- Sc2Au6In3 (P-62m): ML-DFT-r2SCAN incompressibility 100 GPa
- lead barium niobium oxide (PbBa2Nb2O9) (Cmc21): ML-DFT-r2SCAN electronic dielectric permittivity ε_el (r2SCAN meta-GGA) 5.07
- In0.67Sn0.24La0.09O1.62 glass: ML-r2SCAN+rVV10 (remark: a learned potential made the glass) modulus of elasticity 108 GPa
- Si0.08Te0.1S0.82 glass: ML-r2SCAN+D3 (remark: a learned potential made the glass) estimated energy gap excluding band tails 1.98 eV